Q: What does ML-DFT-r2SCAN give for a (0 1 0) slab of orthorhombic B3La2Li3O9 in #38 (from the bulk band edges)?
A: The E_vac − E_VBM is 5.49 eV.

Task: estimate the ML-DFT-HSE06 result for a (1 1 1) slab of fluorite O2Pu (from the bulk band edges).
Answer: E_vac − E_VBM 6.67 eV